Li4SrP2 (R-3m), La dopant on a Sr site (La_Sr) by ML-r2SCAN with HSE06 band edges (remark: further charges may be stable) => transition level ε(0/+1) measured from the VBM 1.62 eV